Formula & Space group & Theory & Remark & Result \\
\hline
amorphous Sb25Si13S7Te55 & - & ML-r2SCAN+D3 & a learned potential made the glass & predicted energy gap excluding band tails 1.2 eV \\
rhombohedral Mg$_2$Sc$_3$WO$_9$ & R$\bar{3}$ & ML-r²SCAN & - & bulk modulus 174 GPa \\
4H-SiC with an amorphous B$_{0.9}$Al$_{0.1}$O$_{1.5}$ overlayer & - & ML-r2SCAN with hybrid band edges & a learned potential made the glass; this method failed a lab check & conduction band offset (CBO, the insulator minus the semiconductor) 3.3 eV \\
amorphous Si50B29Mg21 oxynitride with 6% N & - & ML-r2SCAN+rVV10 & a learned potential made the glass & dens. 2.4 g/cm³ \\